Ba<sub>2</sub>Zr<sub>7</sub>S<sub>16</sub> in R-3, no. 148 was studied in ML-hybrid DFT (HSE06), where its static dielectric constant equals 25.6.

SrMn(NO<sub>3</sub>)<sub>2</sub> in R-3, no. 148 was studied in ML-r2SCAN+U, with HSE06's ε∞, where its static dielectric constant equals 9.0.

MgIn<sub>2</sub>SiAs<sub>4</sub> in I-42m, no. 121 was studied in ML-DFT (r2SCAN), where its static dielectric constant equals 12.9.

Ho(SeO<sub>3</sub>)Cl in Pnma, no. 62 was studied in ML-DFT (r2SCAN), where its static dielectric constant equals 8.2.